Machine-learning estimates for materials that may not exist.

Cs$_{3}$Sn$_{2}$PaS$_{6}$ (C2/m) was studied in ML-r²SCAN+rVV10, where its CBM effective mass equals 16.9 m₀. Within ML-r2SCAN meta-GGA, KPaV2O8 (P-3m1, no. 164) is found to have a CBM effective mass of 2.35 m₀. SrCd(SiO$_{3}$)$_{2}$ (R-3) was studied in ML-r2SCAN meta-GGA, where its CBM effective mass equals 0.49 m₀. C$_{7}$H$_{14}$CuO$_{12}$ (P-1) was studied in ML-r²SCAN+U+rVV10, where its CBM effective mass equals 18.8 m₀.